Estimates from a network trained on simulations (not simulated directly).

ML-r2SCAN+U predicts that Mn3Sb2AsPt3O18 (space group Ima2, No. 46) has a spin polarisation at Fermi level of 96 %.

ML-DFT-r2SCAN predicts that CaCo2Sn2 intermetallic (space group I4/mmm, No. 139) has a cohesive energy with spin-orbit coupling of 3.6 eV/atom.